Estimates from a network trained on simulations for possibly hypothetical materials.

InxGa1−xSb (x = 0.1875)–In0.3125Ga0.6875As0.25Sb0.75 heterointerface on In0.25Al0.75Sb(001)
functional: ML-HSE06 + SOC
remark: this method failed a lab check
CBO (In0.3125Ga0.6875As0.25Sb0.75 relative to In0.1875Ga0.8125Sb): -0.23 eV

CuSi4N2H4Te2 (No. 12)
functional: ML-r2SCAN+rVV10
bulk modulus: 23.0 GPa

neodymium cadmium sulfide Nd4Cd15S21 (No. 157), temperature: 300
functional: ML-r2SCAN meta-GGA
isotopically pure average lattice thermal conductivity at 300 K (r2SCAN, BTE): 2.63 W/(m K)

crystalline Ta3TiN4/a-HfO2 interface
functional: ML-r2SCAN meta-GGA
remark: a learned potential made the glass
unrelaxed work of separation: 1.28 J/m2

lithium palladium hydride Li3Pd2H4 (No. 12)
functional: ML-r2SCAN meta-GGA
shear modulus G: 31.9 GPa

Zn8Te7S (F-43m)
functional: ML-r2SCAN meta-GGA
ε∞ (r2SCAN): 7.56

potassium manganese selenide K2Mn2Se5 (No. 15)
functional: ML-r2SCAN+rVV10
bulk modulus: 28.2 GPa

cesium tungsten oxide Cs2W2O7 (No. 64)
functional: ML-r2SCAN+U
formation enthalpy: -2.31 eV atom⁻¹